Calculated results with some random noise added

compound, case, functional, migration energy (Em) parallel to [0 1 0] [eV]
θ-Al2O3, "ruthenium hopping between interstitial positions, q = +1, unpaired electrons: 1", approximate r2SCAN, 0.49